Values estimated by a neural network for materials that may not exist (not calculations)

When a ZrO₂(100) [P4₂/nmc]/La₂Hf₂O₇(110) [Fd3̄m] heterostructure is calculated with ML-r²SCAN+rVV10 with HSE06 band edges, the conduction band offset (ZrO₂ relative to La₂Hf₂O₇) is -0.1 eV.
We ran ML-r²SCAN+rVV10 with HSE06 band edges on a CuInO₂(011̄2) [R3̄m]/CuInSe₂(101) [I4̄2d] heterostructure and found that its conduction band offset (CuInO₂ relative to CuInSe₂) is 0.5 eV.
We ran ML-r²SCAN+rVV10 with HSE06 band edges on a Si(100) [Fd3̄m]/BaAu₂O₄(100) [I4₁/a] heterostructure and found that its conduction band offset (Si relative to BaAu₂O₄) is -0.4 eV.
When P4/nmm SmSF(001) on Immm Rb2PtS2(001) is calculated with ML-r²SCAN+rVV10 with HSE06 band edges (remark: 4f levels left out), the conduction band offset (SmSF relative to Rb₂PtS₂) is -2.4 eV.
We ran ML-r²SCAN+rVV10 with HSE06 band edges on Pnma Sr2Sn(001) on I-42d CuGaS2(101) and found that its conduction band offset (Sr₂Sn relative to CuGaS₂) is -0.4 eV.
When a LaCuO₂(011̄2) [R3̄m]/PbTiO₃(210) [P4mm] heterostructure is calculated with ML-r²SCAN+rVV10 with HSE06 band edges, the conduction band offset (LaCuO₂ relative to PbTiO₃) is 1.0 eV.
We ran ML-r²SCAN+rVV10 with HSE06 band edges on Fm-3m NaCl(100) on I41/amd ScPO4(100) and found that its conduction band offset (NaCl relative to ScPO₄) is 0.7 eV.
When P-3m1 BaMg2As2(10-11) on Immm K2PtS2(001) is calculated with ML-r²SCAN+rVV10 with HSE06 band edges, the conduction band offset (BaMg₂As₂ relative to K₂PtS₂) is 0.0 eV.
When a ZnS(110) [F4̄3m]/In₄Sn₃O₁₂(001) [P1̄] heterostructure is calculated with ML-r²SCAN+rVV10 with HSE06 band edges, the conduction band offset (ZnS relative to In₄Sn₃O₁₂) is 2.4 eV.
When P63/mmc Zr2N2S(0001) on F-43m GaP(110) is calculated with ML-r²SCAN+rVV10 with HSE06 band edges, the conduction band offset (Zr₂N₂S relative to GaP) is -1.4 eV.
We ran ML-r²SCAN+rVV10 with HSE06 band edges on P63mc GaN(10-10) on I41/a CaMoO4(001) and found that its conduction band offset (GaN relative to CaMoO₄) is 0.6 eV.
We ran ML-r²SCAN+rVV10 with HSE06 band edges on a LiF(100) [Fm3̄m]/PbZrO₃(001) [Pbam] heterostructure and found that its conduction band offset (LiF relative to PbZrO₃) is 4.6 eV.
When a Ca₃BiN(100) [Pm3̄m]/LaAlO₃(011̄2) [R3̄c] heterostructure is calculated with ML-r²SCAN+rVV10 with HSE06 band edges, the conduction band offset (Ca₃BiN relative to LaAlO₃) is -1.0 eV.
We ran ML-r²SCAN+rVV10 with HSE06 band edges on P-3m1 MgCl2(0001) on P4/nmm NaMgAs(001) and found that its conduction band offset (MgCl₂ relative to NaMgAs) is -0.5 eV.
We ran ML-r²SCAN+rVV10 with HSE06 band edges on a KCl(100) [Fm3̄m]/PdS₂(0001) [P3̄m1] heterostructure and found that its conduction band offset (KCl relative to PdS₂) is 4.2 eV.
When P-3m1 CaO2H2(0001) on R3m Sb2TeSe2(0001) is calculated with ML-r²SCAN+rVV10 with HSE06 band edges, the conduction band offset (CaO₂H₂ relative to Sb₂TeSe₂) is 4.6 eV.
We ran ML-r²SCAN+rVV10 with HSE06 band edges on an YF₃(010) [Pnma]/Xe(100) [Fm3̄m] heterostructure and found that its conduction band offset (YF₃ relative to Xe) is 0.6 eV.
We ran ML-r²SCAN+rVV10 with HSE06 band edges on a ZnF₂(100) [P4₂/mnm]/CuGaS₂(110) [I4̄2d] heterostructure, lattice match 2 and found that its conduction band offset (ZnF₂ relative to CuGaS₂) is -0.1 eV.
When a CaB₂O₄(001) [Pbcn]/CuInSe₂(110) [I4̄2d] heterostructure is calculated with ML-r²SCAN+rVV10 with HSE06 band edges, the conduction band offset (CaB₂O₄ relative to CuInSe₂) is 3.5 eV.
When a GaAs(110) [F4̄3m]/SrCd₂Sb₂(0001) [P3̄m1] heterostructure is calculated with ML-r²SCAN+rVV10 with HSE06 band edges, the conduction band offset (GaAs relative to SrCd₂Sb₂) is 0.3 eV.
We ran ML-r²SCAN+rVV10 with HSE06 band edges on a SnF₄(001) [I4/mmm]/Na₂S(111) [Fm3̄m] heterostructure and found that its conduction band offset (SnF₄ relative to Na₂S) is -2.9 eV.
When a BaSe(100) [Fm3̄m]/SnO₂(101) [P4₂/mnm] heterostructure is calculated with ML-r²SCAN+rVV10 with HSE06 band edges, the conduction band offset (BaSe relative to SnO₂) is 1.7 eV.
We ran ML-r²SCAN+rVV10 with HSE06 band edges on a NaHoS₂(0001) [R3̄m]/4H SiC(112̄0) heterostructure (remark: 4f levels left out) and found that its conduction band offset (NaHoS₂ relative to SiC) is 0.9 eV.
When a BaSiF₆(101̄0) [R3̄m]/ZnGa₂O₄(100) [Fd3̄m] heterostructure is calculated with ML-r²SCAN+rVV10 with HSE06 band edges, the conduction band offset (BaSiF₆ relative to ZnGa₂O₄) is 4.0 eV.